MnTe2O5 [C2/c] was studied in ML-r2SCAN+U, where its isochoric specific heat at 298 K equals 0.412 J/(g K).

Within ML-r2SCAN meta-GGA, Ba3Ta2HgSb6O24 [P1] is found to have an isochoric specific heat at 298 K of 0.329 J/(g K).